Properties predicted by machine learning (not first-principles results).

We ran ML-r2SCAN+rVV10 on BaAcSn₃AuSe₈ (P4/mmm) and found that its unscreened Drude plasma frequency ħω_p is 2.3 eV.